Estimates, from a fitted model

Columns: ML-estimated lattice constant a [nm]; ML-estimated Debye temperature θ_D [K]; ML-estimated incompressibility [GPa]; ML-estimated heat conductivity [W/(m K)]; ML-estimated highest zone-centre phonon frequency [meV]
YbDy4Te (F-43m, No. 216), 0.937 174 44.7 0.87 18
NaHCl2F12 (I4/mcm), 0.797 227 13.1 1.08 150
V7Ca10RbO28 (R3c, No. 161), 1.004 439 71 2.82 110
Ti0.7Zr0.3FeCo0.25Sb (F-43m, No. 216), 0.657 382 132 5.9 38
Ni4FeB (P6/mmm, No. 191), 0.5861 453 216 26.3 68
GeNa6O8S (I41/amd, No. 141), 0.854 445 52 2.01 120
NiY2Se4 (I4/mmm, No. 139), 0.698 240 63 1.47 31
Hf0.99Co0.01S2 (P-3m1, No. 164), 0.3572 230 38.3 7.5 41
Ga4AlCe (P-62m, No. 189), 0.5149 305 80 16.4 39
Al20YbC2 (Fd-3m, No. 227), 1.407 452 91 17.6 71
Yb4As6Ru7 (Im-3m, No. 229), 0.792 280 142 7.4 38
HoAgSe2 (R-3m), 0.5344 198 57 0.96 22
Sr6Dy2Ti4O17 (P63/mmc), 0.5438 478 136 2.05 99
Ag2MgY (Fm-3m, No. 225), 0.693 218 69 33.2 25
Rh2Ti (P63/mmc, No. 194), 0.4648 353 221 14.0 34
ZrLa3 (P63/mcm, No. 193), 0.5335 159 33.4 9.0 16
Gd2Cs3I9 (P63/mmc, No. 194), 0.836 108 12.1 0.449 19
Rh4ZnZr (F-43m, No. 216), 0.648 342 206 15.4 34
Tl3SiC12BrO12 (P63), 1.128 214 19.5 1.41 270
Sr3Co0.04Zn0.96PtO6 (R-3c, No. 167), 1.000 386 132 1.52 79
As2Co1.9EuNi0.1 (I4/mmm), 0.3961 257 51 9.7 33
Ta0.9Sc0.1Al3 (I4/mmm, No. 139), 0.3955 522 127 15.1 46
Nb0.34Ti0.66S2 (R3m, No. 160), 0.3359 316 51 4.42 49
ZrHoGe (P4/nmm, No. 129), 0.4083 291 87 10.9 27